Estimates for ideal, clean interfaces

Within ML-r2SCAN+rVV10, the TaN (10-10) [P-62m]/BaAl$_{2}$O$_{4}$ (0001) interface (remark: this method failed a lab check: work of separation) is found to have a work of separation of 2.8 J/m².